{"compound": "Mg(NO3)2·2H2O", "space_group": "P21/c", "method": "ML-DFT-HSE06", "electronic permittivity": 2.29}
{"compound": "monoclinic PtGeSeS2", "space_group": "C2/m, No. 12", "method": "ML-DFT-HSE06", "electronic permittivity": 6.81}